Machine-learning estimates, not calculations

Task: estimate the surrogate r²SCAN+rVV10 result for Ce (111) on N-terminated Ta2N (11−21) (remark: this method has passed no lab check, and failed one on pairs that react).
Answer: work of separation 3.12 J/m²